Within ML-DFT-r2SCAN, crystalline Hf on amorphous HfSiO4 with 2 O/nm² between them (remark: a learned potential made the glass; this method failed a lab check) is found to have an effective work function of 3.85 eV.
Within ML-DFT-r2SCAN, OsCo on amorphous HfO2 with 7 O/nm² between them (remark: a learned potential made the glass; this method failed a lab check) is found to have an effective work function of 5.31 eV.
a crystalline Ta₃NbC₄ electrode on HfO₂, with 7 O/nm² at the interface was studied in ML-DFT-r2SCAN (remark: a learned potential made the glass; this method failed a lab check), where its effective work function equals 4.09 eV.
Within ML-DFT-r2SCAN, a crystalline MoTaC₂ electrode on Al₂O₃, with 2 O/nm² at the interface (remark: a learned potential made the glass; this method failed a lab check) is found to have an effective work function of 5.09 eV.
a crystalline IrNi electrode on Al₂O₃ was studied in ML-DFT-r2SCAN (remark: a learned potential made the glass; this method failed a lab check), where its effective work function equals 5.13 eV.
a Sb₃Zr electrode on Al₂O₃ was studied in ML-DFT-r2SCAN (remark: a learned potential made the glass; this method failed a lab check), where its effective work function equals 4.51 eV.
Within ML-DFT-r2SCAN, GaZr on amorphous HfO2 (remark: a learned potential made the glass; this method failed a lab check) is found to have an effective work function of 3.63 eV.
Within ML-DFT-r2SCAN, PdAl on amorphous SiO2 (remark: a learned potential made the glass; this method failed a lab check) is found to have an effective work function of 4.20 eV.